Calculated results with some random noise added

Q: What does approximate HSE give for the H_i-H_i associate in HfZrO4 (space group Pc) (alloy in an ordered configuration)?
A: The (+2/0) thermodynamic transition level above the valence band edge is 4.07 eV.

Task: estimate the approximate HSE result for the S_N-Ca_Ga associate in GaN.
Answer: pair binding energy (Ca_Ga′ + S_N^{•} ⇌ (Ca_Ga–S_N)^{×}, positive if bound) 0.23 eV

Q: What does approximate HSE give for the Sn_Si-Hf_Si associate in α-quartz SiO2 (remark: the host may rearrange around Hf_Si–Sn_Si(-1))?
A: The pair binding energy (Hf_Si^{×} + Sn_Si′ ⇌ (Hf_Si–Sn_Si)′, positive if bound) is -0.21 eV.

Task: estimate the approximate HSE result for the O_i-N_Si associate in Si.
Answer: pair binding energy (n-type limit, E_F = E_c, positive if bound) 1.46 eV

Task: estimate the approximate HSE result for B on N's site next to Si on B's site in h-BN (space group P63/mmc).
Answer: (+1/0) thermodynamic transition level above the valence band edge 2.38 eV

Q: What does approximate HSE give for the O_i-W_Hf associate in monoclinic HfO2 (remark: the host may rearrange around W_Hf–O_i(-3); the host may rearrange around W_Hf–O_i(-4))?
A: The (−3/−4) thermodynamic transition level above the valence band edge is 5.26 eV.

Q: What does approximate HSE give for the N_O-N_O associate in α-Al2O3?
A: The pair binding energy (N_O^{•} + N_O^{•} ⇌ (N_O–N_O)^{••}, positive if bound) is 2.95 eV.

Q: What does approximate HSE give for the Si_Al-Ge_Al associate in AlN?
A: The pair binding energy (Ge_Al′ + Si_Al^{•} ⇌ (Ge_Al–Si_Al)^{×}, positive if bound) is 0.78 eV.

Task: estimate the approximate HSE result for the Y_Ti-Nb_Ti associate in anatase TiO2 (space group I41/amd).
Answer: pair binding energy (n-type limit, E_F = E_c, positive if bound) 0.48 eV

Task: estimate the approximate HSE result for the Ti_Zr-Ge_Zr associate in monoclinic ZrO2 (space group P21/c).
Answer: pair binding energy (neutral pair from neutral constituents, positive if bound) 0.06 eV

Q: What does approximate r²SCAN give for Ta-vacancy-assisted migration of Ta-site Ti in TaN (space group P-6m2) (WC-type)?
A: The (0 0 1) in-plane migration barrier is 3.85 eV.

Q: What does approximate r²SCAN give for Sn migration by the interstitial mechanism in Ga2O3 (space group C2/m) (β-phase, charge +2)?
A: The [0 1 0] migration barrier is 1.12 eV.

Task: estimate the approximate HSE result for In-vacancy-assisted migration of In-site Be in In2O3 (space group Ia-3) (bixbyite, -4 charge state) (remark: The guest and the vacancy have formal charges of one sign, so they may repel, and be kept together only by the definition).
Answer: energy barrier for three-dimensional migration 1.93 eV

Q: What does approximate HSE give for the Si_Al-N_O associate in rhombohedral LaAlO3 (space group R-3c) (remark: N_O–Si_Al(+5) may not be converged)?
A: The (+5/+4) thermodynamic transition level below the conduction band edge is 4.75 eV.

Task: estimate the approximate HSE result for the Si_As-C_As associate in GaAs.
Answer: pair binding energy (neutral pair from neutral constituents, positive if bound) -0.29 eV

Q: What does approximate HSE give for the O_i-O_C associate in 4H-SiC?
A: The pair binding energy (p-type limit, E_F = E_v, positive if bound) is 0.48 eV.

Q: What does approximate HSE give for the Si_Y-F_O associate in C-type Y2O3?
A: The pair binding energy (neutral pair from neutral constituents, positive if bound) is 1.96 eV.

Q: What does approximate HSE give for the Vac_In-Hf_In associate in InGaZnO4 (space group P2/m) (alloy in an ordered configuration) (remark: Hf_In–v_In can rearrange into a lower defect)?
A: The (−1/−2) thermodynamic transition level above the valence band edge is 1.82 eV.

Task: estimate the approximate HSE result for the O_i-N_Ge associate in Ge.
Answer: pair binding energy (N_Ge′ + O_i^{×} ⇌ (N_Ge–O_i)′, positive if bound) 0.32 eV

Q: What does approximate HSE give for the Si_Sc-N_O associate in cubic Sc2O3 (space group Ia-3)?
A: The pair binding energy (N_O′ + Si_Sc^{•} ⇌ (N_O–Si_Sc)^{×}, positive if bound) is 1.04 eV.

Q: What does approximate r²SCAN give for Fe hopping between interstitial positions in BAs (space group F-43m) (zinc-blende, neutral, unpaired electrons: 2)?
A: The energy barrier for three-dimensional migration is 1.79 eV.

Task: estimate the approximate HSE result for the Vac_La-Si_La associate in hexagonal La2O3 (space group P-3m1) (remark: Si_La–v_La can rearrange into a lower defect).
Answer: pair binding energy (E_F = E_v + E_g/2, positive if bound) 0.64 eV

Q: What does approximate HSE give for the Cl_Te-Cl_Te associate in CdTe (remark: the host may rearrange around Cl_Te–Cl_Te(0))?
A: The (+2/0) thermodynamic transition level below the conduction band edge is 0.16 eV.

Q: What does approximate HSE give for the Vac_Al-O_As associate in AlAs?
A: The (0/−1) thermodynamic transition level above the valence band edge is 0.87 eV.

Q: What does approximate HSE give for Al on Si's site next to N on O's site in Si2N2O (space group Cmc21)?
A: The pair binding energy (Al_Si′ + N_O^{×} ⇌ (Al_Si–N_O)′, positive if bound) is -0.18 eV.

Q: What does approximate HSE give for vanadium hopping between interstitial positions in SnO2 (space group P42/mnm) (rutile, +4 charge state, unpaired electrons: 1)?
A: The [0 0 1] migration barrier is 0.86 eV.